# A fitted model's guesses for materials that may not exist

Compound, Space group, Case, Method, Remark, Result
amorphous Si29.4Al3.4B1.4O65.9, -, -, ML-r2SCAN+rVV10, a learned potential made the glass, Young's modulus 68 GPa
lutetium scandate (LuScO3), "R3c, No. 161", (02-21) face, ML-r2SCAN+U, -, ionization energy 5.44 eV
Cs2SbHBr5, "P4/mmm, No. 123", (101) face, ML-r²SCAN, -, ionization energy 5.29 eV
YBiCr2O6, "R3, No. 146", -, ML-r2SCAN+U, without LO-TO splitting, highest zone-center phonon frequency 664 cm-1
cubic CdTe(100) on a cubic PbS(100) substrate, -, -, ML-r2SCAN+rVV10 with HSE06 band edges, -, valence offset (film less substrate) -0.18 eV
trigonal SrMg2N2(0001) on orthorhombic BaSi2O5(100), -, -, ML-r2SCAN+rVV10, this method failed a lab check, work of separation 0.59 J/m²
Li2Mn2ZnGe2Te4Se4, I-4, -, ML-r2SCAN and r2SCAN+rVV10, -, electronic permittivity 7.10
Rb5Pd7Sc5Te19, "Pm, No. 6", -, ML-r2SCAN+rVV10, -, formation energy -0.93 eV/atom
strontium carbide (SrC2), "I4/mmm, No. 139", "point defect Sr(i), at the allowed chemical potentials that minimize its formation energy", ML-r2SCAN with HSE06 band edges, further charges may be stable, formation energy with Fermi level in mid gap 0.44 eV
BaGeC, R-3m, -, ML-r²SCAN, -, shear modulus 31.3 GPa
Nb2Se3 on InP(001), -, -, ML-r²SCAN, -, interface energy 0.72 J/m²
ScMgZrPd, "P4mm, No. 99", -, ML-r²SCAN, -, estimated band gap 0.00 eV
YAu2Al2, "I4/mmm, No. 139", (001) face, ML-RPBE, -, adsorption energy of C by RPBE 2.43 eV
V21Si2S41, R3, -, ML-r²SCAN, -, electronic permittivity 14.6
Si2S, Ama2, -, "ML-HSE06 with spin-orbit coupling where it matters, over all directions", -, mean electron effective mass 0.32 m_e
Hf5Ti2N8, "C2/m, No. 12", -, ML-r²SCAN, -, bulk modulus 250 GPa